triclinic MnSn₂GeBiF₁₂ (P1̄)
functional: ML-r2SCAN+U+rVV10
mean acoustic wave velocity: 1.81 km s⁻¹

tetragonal CaNi₄Au₈ (I4/mmm)
functional: ML-r2SCAN
mean acoustic wave velocity: 1.84 km s⁻¹

cubic ReAl₁₂ (Im3̄)
functional: ML-r2SCAN
mean acoustic wave velocity: 4.83 km s⁻¹

triclinic C₇H₉NiKO₇ (P1̄)
functional: ML-r2SCAN+U+rVV10
mean acoustic wave velocity: 2.53 km s⁻¹

rhombohedral Co₂Zn₁₆Ge (R3m)
functional: ML-r2SCAN
mean acoustic wave velocity: 2.72 km s⁻¹

BiGaTi2S6 (P21/m)
functional: ML-r2SCAN
mean acoustic wave velocity: 2.70 km s⁻¹

tetragonal Sc₅IrCu₄ (P4/mmm)
functional: ML-r2SCAN
mean acoustic wave velocity: 2.99 km s⁻¹

hexagonal Hf₅ZnCu₃ (P6₃/mcm)
functional: ML-r2SCAN
mean acoustic wave velocity: 2.26 km s⁻¹

tetragonal Sc₂FeRuSe₄Si₂ (P4/mbm)
functional: ML-r2SCAN
mean acoustic wave velocity: 3.37 km s⁻¹

orthorhombic Hf₂MnZn₂ (Immm)
functional: ML-r2SCAN
mean acoustic wave velocity: 2.75 km s⁻¹

tetragonal Mn₂Bi (P4/nmm)
functional: ML-r2SCAN
mean acoustic wave velocity: 1.53 km s⁻¹

hexagonal RhOsGe (P6̄2m)
functional: ML-r2SCAN
mean acoustic wave velocity: 2.85 km s⁻¹

tetragonal AuAlS₂ (P4₂/m)
functional: ML-r2SCAN+rVV10
mean acoustic wave velocity: 1.55 km s⁻¹

tetragonal La₄RhGa₅ (P4/mmm)
functional: ML-r2SCAN
mean acoustic wave velocity: 2.29 km s⁻¹

orthorhombic Zr₃PaIr₂Zn₂In (Amm2)
functional: ML-r2SCAN
mean acoustic wave velocity: 2.50 km s⁻¹

monoclinic V₄Co₂Ga₃C₃ (C2/c)
functional: ML-r2SCAN
mean acoustic wave velocity: 4.57 km s⁻¹

orthorhombic Ti₃TaO₂ (Cmcm)
functional: ML-r2SCAN
mean acoustic wave velocity: 3.91 km s⁻¹

monoclinic Cu₂Rh₅GeB₂ (Pm)
functional: ML-r2SCAN
mean acoustic wave velocity: 3.21 km s⁻¹

tetragonal ZnGa₂Bi (P4/mmm)
functional: ML-r2SCAN
mean acoustic wave velocity: 1.149 km s⁻¹

Pd8Al21 (I41/a)
functional: ML-r2SCAN
mean acoustic wave velocity: 3.75 km s⁻¹

tetragonal Rb₃N (I4/mmm)
functional: ML-r2SCAN+rVV10
mean acoustic wave velocity: 1.48 km s⁻¹

tetragonal HfZr₅Mn₃ (I4/mmm)
functional: ML-r2SCAN
mean acoustic wave velocity: 2.55 km s⁻¹

trigonal SrSc₁₂Co₂Pd₅ (P3m1)
functional: ML-r2SCAN
mean acoustic wave velocity: 2.27 km s⁻¹

orthorhombic VCo₆Ga₅ (Cmmm)
functional: ML-r2SCAN
mean acoustic wave velocity: 3.61 km s⁻¹